crystal & theory & remark & work of separation [J/m²] \\
\hline
V(110)/ζ-Fe2N-type Mo2C(101) & ML-r2SCAN+rVV10 & this method failed a lab check & 5.22 \\
TiAl(101)/C-terminated ζ-Fe2N-type W2C(110) & ML-r2SCAN+rVV10 & this method failed a lab check & 3.80 \\
Mg(0001)/anti-anatase-type Mo2N(101) & ML-r2SCAN+rVV10 & this method failed a lab check & 2.41 \\
Ga(010)/BN(0001) (layered boron nitride type) & ML-r2SCAN+rVV10 & this method failed a lab check & 0.28 \\
Pb(111)/spinel-type MgGa2O4(001) & ML-r2SCAN+rVV10 & this method failed a lab check & 0.45 \\
Al(111)/B-terminated aluminium diboride-type YB2(0001) & ML-r2SCAN+rVV10 & this method failed a lab check & 3.83 \\
Al3Sc(111)/orthorhombic perovskite-type SrSnO3(001) & ML-r2SCAN+rVV10 & this method failed a lab check & 2.38 \\
Al(001)/zircon-type ZrSiO4(100) & ML-r2SCAN+rVV10 & this method failed a lab check & 0.81 \\
Sb(0001)/Zr-terminated orthorhombic perovskite-type CaZrO3(010) & ML-r2SCAN+rVV10 & this method failed a lab check & 0.43 \\
Sb(0001)/anti-anatase-type Mo2N(100) & ML-r2SCAN+rVV10 & this method failed a lab check & 1.43 \\
Ni(111) on W2C(111) (ζ-Fe2N structure) & ML-r2SCAN+rVV10 & this method failed a lab check & 3.96 \\
Ru(0001)/O-terminated delafossite-type PdCoO2(0001) & ML-r2SCAN+rVV10 & this method failed a lab check & 3.54 \\
Mo(110)/rutile-type SnO2(100) & ML-r2SCAN+rVV10 & this method failed a lab check & 3.60 \\
Ir(111)/Si-terminated 312 MAX-type Ti3SiC2(0001) & ML-r2SCAN+rVV10 & this method failed a lab check & 4.67 \\
Na(110)/Co2Si-type Ni2Si(100) & ML-r2SCAN+rVV10 & this method failed a lab check & 1.50 \\
NiAl(110)/rutile-type IrO2(100) & ML-r2SCAN+rVV10 & this method failed a lab check & 3.50 \\
Mg(0001) on MoB(110) (α-MoB structure) & ML-r2SCAN+rVV10 & this method failed a lab check & 2.36 \\
Pt(001) on LaAlO3(11−20) (rhombohedral perovskite structure) & ML-r2SCAN+rVV10 & this method failed a lab check & 1.51 \\
Be(0001) on S-ended Ti2SC(0001) (211 MAX structure) & ML-r2SCAN+rVV10 & this method failed a lab check & 1.53 \\
CuPd(110) on Ni2Si(100) (Co2Si structure) & ML-r2SCAN+rVV10 & this method failed a lab check & 3.48 \\
La(001)/TaN(001) (rock salt type) & ML-r2SCAN+rVV10 & this method failed a lab check & 2.20 \\
Pt(001)/Sr-terminated cubic perovskite-type SrVO3(001) & ML-r2SCAN+rVV10 & this method failed a lab check & 1.64 \\
Ca(001) on CaSnO3(001) (orthorhombic perovskite structure) & ML-r2SCAN+rVV10 & this method failed a lab check & 2.98 \\
TiN(001)/scheelite-type PbWO4(001) & ML-r2SCAN+rVV10 & this method failed a lab check & 0.89 \\